Machine-learning estimates, not calculations

{"formula": "tetragonal TaP(001)/orthorhombic Cu3Sn(001) junction", "xc": "estimated r2SCAN+rVV10", "interface separation energy [J m-2]": 3.39}
{"formula": "tetragonal Th2N2Te(103)/cubic TbNiSb(110) junction", "xc": "estimated r2SCAN+rVV10", "interface separation energy [J m-2]": 1.24}
{"formula": "fcc Cu(111)/antifluorite Ir2P(111) junction", "xc": "estimated r2SCAN+rVV10", "interface separation energy [J m-2]": 3.23}
{"formula": "P4132 Nb3Al2C(100) on Fm-3m NbN(100)", "xc": "estimated r2SCAN+rVV10", "interface separation energy [J m-2]": 3.58}
{"formula": "cubic TiRu(110)/tetragonal Ti4O5(100) junction", "xc": "estimated r2SCAN+rVV10", "interface separation energy [J m-2]": 3.21}
{"formula": "tetragonal CoPt(001)/body-centered cubic Na(110) junction", "xc": "estimated r2SCAN+rVV10", "interface separation energy [J m-2]": 1.89}
{"formula": "R-3m NaRhO2(0001) on P42/nmc HfO2(101)", "xc": "estimated r2SCAN+rVV10", "interface separation energy [J m-2]": 0.78}
{"formula": "monoclinic CuAl(11-2)/tetragonal ZnCN2(110) junction", "xc": "estimated r2SCAN+rVV10", "remark": "this method failed a lab check: work of separation", "interface separation energy [J m-2]": 0.87}